Surrogate-model predictions

When a single Sr atom replacing Si immediately neighbouring the Si_i defect in zircon, ZrSiO4 is calculated with estimated HSE06, the association energy for Sr_Si(-2) + Si_i(+4) → Sr_Si–Si_i(+2) is 4.36 eV.
We ran ML-estimated HSE06 on F on O's site next to Nb on Hf's site in monoclinic HfO2 and found that its energy gain upon F_O(+1) + Nb_Hf(0) → F_O–Nb_Hf(+1) is 0.04 eV.